Estimates for ideal, clean interfaces

[ML-estimated r2SCAN+rVV10] I4/mmm Gd2BiO2(001) on R-3m KErS2(10-11) (remark: this method failed a lab check: work of separation): work per unit area to separate the interface into two free surfaces = 1.46 J m-2
[ML-estimated r2SCAN+rVV10] TiTe2 (0001) grown on CuPN2 (100) (remark: this method failed a lab check: work of separation): work per unit area to separate the interface into two free surfaces = 0.58 J m-2
[ML-estimated r2SCAN+rVV10] SiC (100) (F-43m) grown on NaMgAs (101): work per unit area to separate the interface into two free surfaces = 2.07 J m-2
[ML-estimated r2SCAN+rVV10] NiAs (10-10) grown on CaSb2O6 (10-11) (remark: this method failed a lab check: work of separation): work per unit area to separate the interface into two free surfaces = 0.85 J m-2
[ML-estimated r2SCAN+rVV10] ZrB12 (100) grown on ThSe (100): work per unit area to separate the interface into two free surfaces = 2.52 J m-2
[ML-estimated r2SCAN+rVV10] Al(111) on V-ended SrVO3(001) (cubic perovskite structure) (remark: this method has passed no lab check, and failed one on pairs that react): reversible work per unit area to separate the interface into two free surfaces = 1.5 J m-2
[ML-estimated r2SCAN+rVV10] IrGe4 (10-11) grown on HgIn (10-14): work per unit area to separate the interface into two free surfaces = 1.32 J m-2
[ML-estimated r2SCAN+rVV10] Ag2GeS3 (110) grown on TbNiSb (110): work per unit area to separate the interface into two free surfaces = 1.6 J m-2
[ML-estimated r2SCAN+rVV10] Cmmm Nb5B6(010) on Pm-3m Pd3Sn(100): work per unit area to separate the interface into two free surfaces = 4.47 J m-2
[ML-estimated r2SCAN+rVV10] Mo2N (101) grown on KPrS2 (10-14) (remark: this method failed a lab check: work of separation): work per unit area to separate the interface into two free surfaces = 1.82 J m-2
[ML-estimated r2SCAN+rVV10] TiSi (001) grown on Cr3Si (110): work per unit area to separate the interface into two free surfaces = 4.55 J m-2
[ML-estimated r2SCAN+rVV10] Pt3Te4 (0001) grown on rhombohedral InSe (0001) (remark: this method failed a lab check: work of separation): work per unit area to separate the interface into two free surfaces = 0.35 J m-2
[ML-estimated r2SCAN+rVV10] Rh (001)–VB (111) interface (remark: this method has passed no lab check, and failed one on pairs that react): reversible work per unit area to separate the interface into two free surfaces = 5.86 J m-2
[ML-estimated r2SCAN+rVV10] WC (11-20) grown on CaAg (001): work per unit area to separate the interface into two free surfaces = 2.41 J m-2
[ML-estimated r2SCAN+rVV10] P-6m2 TaN(10-10) on Im-3m V(100): work per unit area to separate the interface into two free surfaces = 4.72 J m-2
[ML-estimated r2SCAN+rVV10] Os (0001)–SnO2 (100) interface (remark: this method failed a lab check: a work of adhesion's change between two substrates): reversible work per unit area to separate the interface into two free surfaces = 1.87 J m-2
[ML-estimated r2SCAN+rVV10] R-3m RbHoO2(0001) on Cmcm CaSO4(010): work per unit area to separate the interface into two free surfaces = 0.21 J m-2
[ML-estimated r2SCAN+rVV10] MoSi2 (001) grown on HfB2 (0001): work per unit area to separate the interface into two free surfaces = 4.95 J m-2
[ML-estimated r2SCAN+rVV10] LiPd (10-10) grown on RbTmS2 (0001) (remark: this method failed a lab check: work of separation): work per unit area to separate the interface into two free surfaces = 0.38 J m-2
[ML-estimated r2SCAN+rVV10] Ag3Sn (001) grown on WB (001): work per unit area to separate the interface into two free surfaces = 2.07 J m-2
[ML-estimated r2SCAN+rVV10] P-3m1 Ge2Sb2Te5(0001) on R-3m YOF(01-12): work per unit area to separate the interface into two free surfaces = 0.29 J m-2
[ML-estimated r2SCAN+rVV10] Pd (001)–VSi2 (11−21) interface (remark: this method has passed no lab check, and failed one on pairs that react): reversible work per unit area to separate the interface into two free surfaces = 4.34 J m-2
[ML-estimated r2SCAN+rVV10] TlInTe2 (110) grown on As2S3 (010): work per unit area to separate the interface into two free surfaces = 0.28 J m-2
[ML-estimated r2SCAN+rVV10] SrMg2As2 (0001) grown on HfSe3 (001): work per unit area to separate the interface into two free surfaces = 0.63 J m-2